Surrogate-model predictions

ML-estimated r²SCAN+rVV10 gives P6₃/mmc technetium(0001)/Fd3̄m MgCu₂(100) a work of separation (WoS) of 3.24 J/m^2.
ML-estimated r²SCAN+rVV10 gives Hf(0001) on ZrO2(110) (polar orthorhombic hafnia structure) (remark: this method failed a lab check: a work of adhesion's change between two substrates) an interfacial cleavage energy of 2.41 J/m^2.
ML-estimated r²SCAN+rVV10 gives P4/mmm TiAlN₂(001) [rock salt (100)]/Pm3̄m AuZn(100) a work of separation (WoS) of 1.95 J/m^2.
ML-estimated r²SCAN+rVV10 predicts that Pa-3 PdSb2(100) on Fm-3m ScSb(100) has a work of separation (WoS) of 0.8 J/m^2.
ML-estimated r²SCAN+rVV10 predicts that Fm-3m ZrB12(111) on Cmcm BaPd(010) has a work of separation (WoS) of 2.09 J/m^2.
ML-estimated r²SCAN+rVV10 predicts that P6₃/mmc manganese arsenide (101̄0)/P6₃/mmc rhenium(101̄0) has a work of separation (WoS) of 2.88 J/m^2.
ML-estimated r²SCAN+rVV10 predicts that P2₁3 ruthenium monosilicide (110)/C2/c SrGa₄O₇(001) has a work of separation (WoS) of 2 J/m^2.
ML-estimated r²SCAN+rVV10 predicts that P6/mmm titanium diboride (101̄1)/P6̄m2 tungsten mononitride (0001) has a work of separation (WoS) of 5.33 J/m^2.
ML-estimated r²SCAN+rVV10 gives Pm3̄m TmTl(111)/Fm3̄m yttrium dodecaboride (111) a work of separation (WoS) of 3.32 J/m^2.
ML-estimated r²SCAN+rVV10 gives Mo(110) on YB2(10−11) (aluminium diboride structure) (remark: this method has passed no lab check, and failed one on pairs that react) an interfacial cleavage energy of 3.45 J/m^2.
ML-estimated r²SCAN+rVV10 predicts that Fm3̄m tantalum carbide (100)/Pnma magnesium tetraboride (101) (remark: this method failed a lab check: work of separation) has a work of separation (WoS) of 2.2 J/m^2.
ML-estimated r²SCAN+rVV10 predicts that Cmcm vanadium monoboride (010)/P4/mmm BaNb₄O₆(001) has a work of separation (WoS) of 4.6 J/m^2.